Calculated results with some random noise added

## β-Ga2O3 in C2/m, Be-Li pair (Be_Ga–Li_i)
approximate HSE results
binding energy (positive if they attract) (Be_Ga(-1) + Li_i(+1) → Be_Ga–Li_i(0)): 1.36 eV

## monoclinic HfO2, Mg-F pair (Mg_Hf–F_i)
approximate HSE results
remark: Mg_Hf–F_i(-1) can rearrange into a lower defect; Mg_Hf–F_i can rearrange into a lower defect; the host may rearrange around F_i(0); F_i can rearrange into a lower defect
binding energy (positive if they attract) (between neutral defects): 0.25 eV

## ordered Hf0.5Zr0.5O2 in Pc, N substituting for O (N_O), an ordered alloy
approximate HSE results
transition level above valence band (+3/+2): 1.56 eV

## cubic Y2O3 in Ia-3, Al on Y's site next to Si on Y's site
approximate HSE results
remark: some electrons of Al_Y–Si_Y(-2) may be the host's own
transition level above valence band (-1/-2): 5.37 eV